Read every value below as a machine-learned estimate of what the stated method would give, not as a calculation or measurement. Some random noise has been added.

The ML-estimated r2SCAN solute segregation energy (energy with the dopant at its preferred interface site less that with it in the semiconductor) for the PtGe/Si(111) interface with Zr at an interstitial site (remark: an idealized interface) is -2.50 eV.
The short answer is that the ML-estimated r2SCAN segregation energy (dopant energy at the best interface site minus that inside the semiconductor) for a single H interstitial at the plane of contact between HfRh and Si(001) (remark: an idealized interface) is -1.6 eV.
With the ML-estimated r2SCAN functional, the segregation energy (negative when the best interface site is more stable than a site inside the semiconductor) for interstitial Mn at the plane of contact between ScGe and Ge(001) (remark: an idealized interface) works out to -2.30 eV.
ML-estimated r2SCAN | an extra Pt atom between lattice sites at the junction of LaGa2 and Si(001) (remark: an idealized interface) | segregation energy (final minus initial energy as the dopant leaves the semiconductor interior for the best interface site) | -2.5 eV
If you need the segregation energy (energy change on moving the dopant from inside the semiconductor to its most stable interface site) for C on a host lattice site where Mo meets Si(111) (remark: an idealized interface), ML-estimated r2SCAN gives -0.3 eV.
For Sc at an interstitial site at the Si(001) face beneath a layer of amorphous Y0.8Al0.2O1.5 (remark: an idealized interface; a learned potential made the glass), the best-site segregation energy expected from ML-estimated r2SCAN is -3.26 eV.
Using ML-estimated r2SCAN, we find that the segregation energy (minimum dopant energy over interface sites minus its energy within the semiconductor) for one Nb atom in an interstitial position where amorphous Si0.9Ge0.1O2 meets Si(001) (remark: an idealized interface; a learned potential made the glass) is about -0.7 eV.
